Approximate values from a learned model for materials that may not exist (not first-principles results).

With ML-r2SCAN, we obtain for SrYAl2 (Fm-3m) a plasmonic quality −ε1/ε2 at 633 nm of 0.05.
With ML-r2SCAN, we obtain for Mg$_2$Zn$_4$GaCo$_2$Cu (Pm, No. 6) a plasmonic quality −ε1/ε2 at 633 nm of 0.11.
With ML-r2SCAN, we obtain for W$_5$NiMn$_6$ (Immm, No. 71) a plasmonic quality −ε1/ε2 at 633 nm of 0.00.
Calculations on Mn$_3$Zr$_4$Al (Immm, No. 71) with ML-r2SCAN yield a plasmonic quality −ε1/ε2 at 633 nm of 0.14.
With ML-r2SCAN, we obtain for Sr$_2$Pd$_3$Ge (Fmmm, No. 69) a plasmonic quality −ε1/ε2 at 633 nm of 0.23.
Calculations on Y$_4$Zn$_2$AuAl (R$\bar{3}$m, No. 166) with ML-r2SCAN yield a plasmonic quality −ε1/ε2 at 633 nm of 0.01.
With ML-r2SCAN, we obtain for Ta$_6$RuW$_3$O$_{24}$ (I4$_1$/acd, No. 142) a plasmonic quality −ε1/ε2 at 633 nm of 0.00.
With ML-r2SCAN, we obtain for TaW$_3$Fe$_4$ (Pmmm, No. 47) a plasmonic quality −ε1/ε2 at 633 nm of 0.06.
Calculations on SrMg$_3$Cu$_8$ (R3m, No. 160) with ML-r2SCAN yield a plasmonic quality −ε1/ε2 at 633 nm of 1.39.
Calculations on Hf$_5$Al$_2$Ga (I4/mcm, No. 140) with ML-r2SCAN yield a plasmonic quality −ε1/ε2 at 633 nm of 0.12.
Calculations on ScIrAu$_4$ (F$\bar{4}$3m, No. 216) with ML-r2SCAN yield a plasmonic quality −ε1/ε2 at 633 nm of 0.10.
With ML-r2SCAN, we obtain for Ba$_3$Au$_2$Ga$_4$ (C2/m, No. 12) a plasmonic quality −ε1/ε2 at 633 nm of 0.48.
Calculations on Mg$_3$RhAg$_2$Ni$_3$ (P321, No. 150) with ML-r2SCAN yield a plasmonic quality −ε1/ε2 at 633 nm of 0.39.
Calculations on TaRh3 (Pm-3m) with ML-r2SCAN yield a plasmonic quality −ε1/ε2 at 633 nm of 0.00.
Calculations on BaPd$_2$Sn$_2$ (P4/nmm, No. 129) with ML-r2SCAN yield a plasmonic quality −ε1/ε2 at 633 nm of 0.99.
With ML-r2SCAN+rVV10, we obtain for RbEuZnSe3 (Cmcm) a plasmonic quality −ε1/ε2 at 633 nm of 0.00.